# Values estimated by a neural network for possibly hypothetical materials (not simulated directly)

[ML-r2SCAN+rVV10 with HSE06 band edges] InSe (0001) (P63/mmc) on a trigonal Pr2O3 (0001) substrate, lattice match 2 (remark: 4f levels left out): valence-band edge of InSe above that of Pr2O3 = 0.77 eV